Estimates for ideal, clean interfaces

Within ML-r2SCAN+rVV10, CuAu-I-type MnPt(001)/tetragonal SrO2(001) (remark: this method failed a lab check: work of separation) is found to have an ideal work of separation of 3.61 J/m2.
Within ML-r2SCAN+rVV10, rhombohedral Bi(0001)/tetragonal TaRu(101) is found to have an ideal work of separation of 1.75 J/m2.